Learned estimates of DFT results for real and hypothetical materials:

| Formula | Symmetry | Theory | Result |
|---|---|---|---|
| TaSi2Pd | P4/nmm, #129 | ML-r2SCAN, quasi-harmonic to first order | average linear CTE at 300 K (r2SCAN) 8.5 ×10⁻⁶ K⁻¹ |
| Al4Cu5BiTe3 | C2/m, #12 | ML-r2SCAN, quasi-harmonic to first order | average linear CTE at 300 K (r2SCAN) 14.7 ×10⁻⁶ K⁻¹ |
| Cu2O | Fd-3m | ML-r2SCAN, quasi-harmonic to first order | average linear CTE at 300 K (r2SCAN) 2.4 ×10⁻⁶ K⁻¹ |
| Cd6Ag10BiMo3 | F-43m, #216 | ML-r2SCAN | average linear thermal expansivity at T = 300 K 18.7 ×10⁻⁶ K⁻¹ |